Output of a DFT surrogate for possibly hypothetical materials (not first-principles results).

Calculations on Ba₂ZnV₂Te₈ in No. 14 with ML-r2SCAN+U yield a shear modulus of 10 GPa.
With ML-r2SCAN+rVV10, we obtain for ordered ReTe₀.₅S₁.₅ in No. 2 a shear modulus of 32 GPa.
With ML-r2SCAN+rVV10, we obtain for Sc₆Ti₄Ga₃Bi₃ in No. 84 a shear modulus of 51 GPa.
With ML-DFT-r2SCAN, we obtain for Ni3ZnPt in Pm-3m a shear modulus of 82 GPa.